Neural-network predictions for possibly hypothetical materials (not simulated directly)

Calculations on In2S (P-3m1) with ML-DFT (PBEsol) yield a rigidity modulus of 15.8 GPa.
With ML-r2SCAN meta-GGA, we obtain for Rb4BaSrNpReO10 (C2/m) a rigidity modulus of 31.2 GPa.
With ML-r2SCAN meta-GGA, we obtain for SrCaRu2Rh2As4 (C222) a rigidity modulus of 43.2 GPa.
With ML-r2SCAN meta-GGA, we obtain for BeSiAsP (I212121) a rigidity modulus of 70 GPa.